Estimated by a model fitted to DFT

According to estimated HSE06, a complex of a P_O substitution and an extra, interstitial Cu atom in α-Al2O3 in R-3c has a Fermi-level-dependent binding energy at the conduction band's bottom of 0.79 eV. At the surrogate HSE06 level, the F_As-Zr_In complex in In0.5Ga0.5As, with In and Ga in alternate (001) planes (the real alloy is mostly random) (remark: shallow levels aren't counted) shows a location of ε(+3/+1) above the valence band edge of 0.12 eV. At the ML-estimated HSE06 level, the interstitial Au atom [-1] in Si (diamond-cubic) shows a migration barrier of 0.73 eV. According to ML-HSE06, one P atom in place of a host Ga atom next to Cu at an interstitial site in wurtzite GaN has a binding energy (positive if they attract) (P_Ga(0) + Cu_i(+1) → P_Ga–Cu_i(+1)) of 1.78 eV. According to ML-HSE06, a complex of a B_Mg substitution and S on the O site in rock-salt MgO has an association energy for B_Mg(+1) + S_O(+4) → B_Mg–S_O(+5) of 2.13 eV. At the ML-HSE06 level, one K atom in an interstitial position next to F substituting for O in α-quartz SiO2 in P3221 shows a complex binding energy with E_F at the conduction band's bottom of 0 eV. At the ML-estimated HSE06 level, the Cu_Hf-Nb_Hf pair in monoclinic HfO2 in P21/c shows a binding energy of the complex formed via Cu_Hf(0) + Nb_Hf(+1) → Cu_Hf–Nb_Hf(+1) of 0.27 eV. According to ML-predicted r2SCAN, the Cu interstitial with charge +2 in YF3 (orthorhombic) has a migration barrier of 1.59 eV. According to ML-HSE06, the first-neighbour pair formed by a vacancy on the Ti sublattice and an interstitial Mn atom in rutile TiO2 in P42/mnm (remark: shallow levels aren't counted) has a depth of the 0/-1 level below the CBM of 1.67 eV. At the surrogate HSE06 level, C on N's site next to Mn on B's site in bulk hexagonal BN (remark: shallow levels aren't counted) shows a transition level for +1/0 relative to the VBM of 2.16 eV. According to ML-HSE06, a complex of the V_Zr defect and Mg on the Zr sublattice at nearest-neighbour separation in monoclinic ZrO2 (remark: shallow levels aren't counted) has a 0/-2 thermodynamic level below the CBM of 3.58 eV. At the surrogate HSE06 level, a nearest-neighbor pair of Ta on the Hf site and Cd substituting for Hf in HfZrO4 in Pc (an ordered alloy) (remark: shallow levels aren't counted) shows a +3/+2 level, VBM-referenced of 0.26 eV. According to estimated HSE06, the nearest-neighbour configuration of an extra K atom between lattice sites and a single Cl atom replacing Si in 4H-SiC in P63mc (remark: shallow levels aren't counted) has a transition level above valence band (-1/-2) of 3.09 eV. According to ML-HSE06, C on O's site next to Mg on Hf's site in hafnon (HfSiO4) (remark: shallow levels aren't counted) has a thermodynamic +2/+1 level above the valence band of 3.17 eV. At the surrogate r2SCAN level, vacancy-mediated Ni_C (V_C partner) in charge state 0 in diamond shows a migration energy of 7.66 eV. According to surrogate HSE06, one Ta atom in place of a host Ga atom as a nearest neighbour of an extra Na atom between lattice sites in InGaZnO4 in P2/m (an ordered alloy) has a binding energy of the complex formed via Ta_Ga(+2) + Na_i(+1) → Ta_Ga–Na_i(+3) of -0.56 eV. At the surrogate HSE06 level, the -1 state of Ga_O–V_O pair in BeO (wurtzite) shows an energy barrier for diffusion (excluding formation) of 4.42 eV. At the ML-estimated r2SCAN level, B substituting Ca and migrating via a Ca vacancy [-1] in fluorite CaF2 shows an activation energy for migration of 1.63 eV. According to ML-HSE06, the Mo-on-In substitution as a nearest neighbour of Ti substituting for In in bixbyite In2O3 has a binding energy (attraction positive) for Mo_In(+2) + Ti_In(+1) → Mo_In–Ti_In(+3) of -0.54 eV. At the surrogate HSE06 level, Si on Ga's site next to Ti on Ga's site in zinc-blende GaP shows a reaction energy gain for Si_Ga(+1) + Ti_Ga(+1) → Si_Ga–Ti_Ga(+2) of -0.31 eV. At the ML-predicted HSE06 level, Y substituting for Al adjacent to the Fe_Al substitutional defect in wurtzite AlN shows a binding energy (positive if they attract) (Fe_Al(0) + Y_Al(0) → Fe_Al–Y_Al(0)) of 0.09 eV. At the surrogate HSE06 level, Hf_int in the +2 charge state in ZnS in F-43m (zinc-blende) shows a migration barrier of 1.27 eV. At the ML-r2SCAN level, Pd atom at an interstitial site carrying total charge +3 in rutile SnO2 shows a migration enthalpy of 0.98 eV. At the ML-predicted HSE06 level, the S_P-Cu_i complex in zinc-blende InP in F-43m shows a complex binding energy with E_F at mid-gap of -0.37 eV. At the estimated r2SCAN level, the 0 state of mobile interstitial Zr in bulk 2H-WS2 shows a migration barrier of 1.59 eV. At the ML-HSE06 level, Cu on Zn's site next to P on Zn's site in wurtzite ZnO shows a complex binding energy, Cu_Zn(0) + P_Zn(+3) + e⁻ → Cu_Zn–P_Zn(+2) of 1.28 eV. At the ML-HSE06 level, the nearest-neighbour configuration of a single Al atom replacing Ga and the C-on-Ga substitution in zinc-blende GaAs shows a binding energy of the -1 complex of 0.11 eV. At the ML-HSE06 level, the Al_Si-Be_Si pair in β-Si3N4 (remark: shallow levels aren't counted) shows a transition level below conduction band (-1/-2) of 4.31 eV. At the surrogate HSE06 level, an extra, interstitial Cl atom beside K on the Ti site in tetragonal SrTiO3 (remark: shallow levels aren't counted) shows a ε(+2/0) referenced to the valence band edge of 0.79 eV. At the surrogate HSE06 level, Ti at a site normally held by Y and the Na_i defect side by side in C-type Y2O3 (remark: shallow levels aren't counted) shows a charge transition level (+1/0) below the conduction band minimum of 1.04 eV.